Estimated by a model fitted to DFT

Crystal & Theory & Work of separation [J/m2] \\
\hline
cubic ScRh3 (100) with a hexagonal LaCu2 (10-11) overlayer & ML-r2SCAN+rVV10 & 3.7 \\
hexagonal ZrNi3 (0001) with a trigonal Ni2In3 (0001) overlayer & ML-r2SCAN+rVV10 & 2.8 \\